These calculated values have been blurred a little, so none is exact

formula  case  method  remark  migration enthalpy (within the (0 0 1) plane) [eV]
ZrO2  interstitially diffusing Cl in charge state -1, tetragonal  approximate HSE06  The r2SCAN search in the smaller supercell gave a path whose top lies 0.7 eV above this path's highest saddle in that same cell; With this defect the whole of the smaller supercell can distort from the tetragonal structure, and fall in r2SCAN by 1.8 eV; The lowest form's or the saddle's largest moves, in the smaller cell and then in HSE06, add up to over 0.8 Å, so HSE06's value is less sure  1.06